Approximate values from a learned model for materials that may not exist (not calculations).

ML-r2SCAN run on (110)-oriented TaV3Mo8 surface (space group Cmmm) finished: work function = 4.05 eV
ML-r2SCAN run on SrSmGd2CoS7 (space group P63) finished: mean electron mass = 3.9 electron masses
ML-r2SCAN run on C11H6ClO3P (space group P-1) finished: static permittivity = 3.85
ML-r2SCAN run on amorphous aluminum silicon oxynitride (Si/(Al+Si) = 0.33, N/(N+O) = 0.58) (remark: a learned potential made the glass) finished: static dielectric constant = 9.2
ML-r²SCAN+rVV10 run on In4GeSe4 (space group Pa-3) finished: estimated band gap = 1.21 eV
an ML model of a learned potential run on amorphous silicon magnesium yttrium oxynitride (Mg/(Si+Mg+Y) = 0.29, Y/(Si+Mg+Y) = 0.15, N/(N+O) = 0.36) finished: density = 3.24 g/cm³
ML-r²SCAN+rVV10 run on amorphous Y91Al5La4 oxide (remark: a learned potential made the glass) finished: formation energy = -3.77 eV/atom
an ML model of the study of adsorption in HSE06 (starting from r²SCAN+rVV10's structures) run on (0001)-oriented Lu2O3 surface (space group R-3c) finished: adsorption energy of CO by HSE06 = -0.69 eV
ML-r²SCAN+rVV10 run on Fm-3m NbC(100) on P4/nmm NdOCl(001) (remark: this method failed a lab check) finished: work of separation = 0.47 J/m²
ML-HSE06 + SOC run on germanium/Al0.75Ga0.25As0.625P0.375 heterojunction, strained to Al0.25Ga0.75P (001) (remark: this method failed a lab check) finished: hole barrier from the first layer into the second = 1.34 eV
ML-HSE06 with spin-orbit coupling run on C12H17PS3 (space group P21) finished: estimated band gap = 3.95 eV
ML-r²SCAN+rVV10 run on amorphous silicon lanthanum aluminum oxynitride (La/(Si+La+Al) = 0.3, Al/(Si+La+Al) = 0.23, N/(N+O) = 0.6) (remark: a learned potential made the glass) finished: formation energy = -2.12 eV/atom
ML-r2SCAN run on Sc6SiSbTe4 (space group P-3m1) finished: plasma frequency = 2.85 eV
ML-PBEsol run on HfPt3Cu2Be12 (space group Imm2) finished: estimated band gap = 0.00 eV
ML-r2SCAN run on VRh on AlN(10-10) finished: interface energy = 2.12 J/m²
ML-HSE06 run on HfNiSn (space group F-43m), Nb on Sn's site (remark: further charges may be stable) finished: transition level above valence band (0/-1) = 0.39 eV
ML-r2SCAN run on crystalline WZn on alumina (remark: a learned potential made the glass) finished: unrelaxed work of separation = 2.05 J/m²
ML-r2SCAN run on La3Fe2Al4 (space group P-1) finished: plasma frequency = 2.03 eV
ML-HSE06 run on MgAg2F6 (space group C2/c) finished: estimated band gap = 2.79 eV
ML-r2SCAN run on Mn5In4Cu7O14 (space group C2/m) finished: shear modulus = 37.1 GPa
ML-HSE06 run on Cs2Hf2SeSO3 (space group R-3) finished: estimated band gap = 3.60 eV
ML-r2SCAN run on (130)-oriented TaNi4Si2 surface (space group Pnnm) finished: work function = 4.74 eV
ML-r²SCAN+rVV10 with HSE06 band edges run on P-3m1 MgBr2(0001) on Fm-3m NaCl(100) finished: valence offset (film less substrate) = -0.27 eV
ML-r²SCAN+rVV10 on a learned potential's paths run on KCuGeS3 (space group C2/c), vacancy-mediated sulfur self-diffusion, ion charge: -2, path: the easiest finished: migration barrier = 0.63 eV
ML-r2SCAN run on Mn4Co3Ru (space group Pmmm) finished: estimated band gap = 0.00 eV
ML-r2SCAN run on Ag2SeO4 (space group Fddd), point defect V_O⁰, O-rich finished: defect formation energy = 1.00 eV
ML-HSE06 + SOC run on InxAl1−xP (x = 0.6875)/In0.1875Al0.8125As0.0625P0.9375 heterojunction, strained to AlAs0.1875P0.8125 (001) (remark: this method failed a lab check) finished: hole barrier from the first layer into the second = 0.42 eV
ML-r2SCAN run on (001)-oriented Y3Bi5O12 surface (space group Fmm2), from the bulk band edges finished: ionization potential = 4.81 eV
ML-r2SCAN run on Ca3Ni7P4 (space group C2) finished: plasma frequency = 2.05 eV
ML-r2SCAN run on amorphous aluminum titanium oxynitride (Ti/(Al+Ti) = 0.09, N/(N+O) = 0.2) (remark: a learned potential made the glass) finished: estimated gap with tail states = 2.51 eV
ML-r2SCAN run on (111)-oriented Mn2CuAl surface (space group Fm-3m) finished: surface energy = 1.82 J/m²
ML-HSE06 run on BaWO4 (space group I4_1/a), point defect I_O (remark: further charges may be stable) finished: transition level above valence band (+1/0) = 4.02 eV